Estimated by a model fitted to DFT

We ran ML-r2SCAN+rVV10 on P42/mnm TaO2(110) on Pm-3m ZrIr3(100) and found that its work of separation is 2.5 J/m². We ran ML-r2SCAN+rVV10 on a HfGe2(010)/Bi2GeO5(110) junction (remark: this method failed a lab check: work of separation) and found that its work of separation is 2 J/m². When a Sr3SnO(100)/Ti2AlN(0001) junction is calculated with ML-r2SCAN+rVV10, the work of separation is 2.1 J/m². When P21/c Mg3P2O8(011) on Pna21 CdP2(100) is calculated with ML-r2SCAN+rVV10, the work of separation is 0.4 J/m². We ran ML-r2SCAN+rVV10 on a PtGe2(110)/SrCuAs(10-10) junction (remark: this method failed a lab check: work of separation) and found that its work of separation is 1.3 J/m². We ran ML-r2SCAN+rVV10 on a LiO(10-12)/Na4OI2(001) junction and found that its work of separation is 0.8 J/m². We ran ML-r2SCAN+rVV10 on a TiW(110) [bcc (110)]/CuGaSe2(110) junction (remark: this method failed a lab check: work of separation) and found that its work of separation is 2.6 J/m². When a SnSe(111) (Cmcm)/ZnTe(110) junction is calculated with ML-r2SCAN+rVV10, the work of separation is 0.4 J/m².